- Ca2Sc2Sn2O (I4/mmm, tetragonal): ML-HSE06 atomic volume 23.2 Å³/atom